crystal; space group; method; result
NH4(H2O2)F; Pnma; ML-r2SCAN+rVV10 shifted to the HSE06 gap; refractive index extrapolated to infinite wavelength 1.46
BaRh2Zn3; C2/m; ML-r²SCAN; light transmittance τv of a 10 nm layer 28 %
Ir12AlB5; P-62m; ML-r²SCAN; reflectivity at 550 nm 57 %
InPtZn; P-62m; ML-r²SCAN; imaginary part of the interband dielectric function at 1.25 eV 41
K2GeO2; P2_12_12_1; ML-HSE; refractive index anisotropy (Δn) 0.05
Mg3Ca4Sn3N2; Cmmm; ML-r²SCAN; cohesive energy per atom 3.5 eV atom⁻¹
SrCdGaF7; C2/c; ML-r²SCAN; energy distance from the lowest conduction band to the next 1.5 eV
La3CoBr3; P2_1/m; ML-r2SCAN+rVV10; DOS(EF) 0.25 per eV per atom